Surrogate-model predictions

- P4/mmm PdHg(101) on I41/amd ZrSiO4(110): ML-estimated r²SCAN+rVV10 (remark: this method failed a lab check: work of separation) work of separation 0.54 J/m²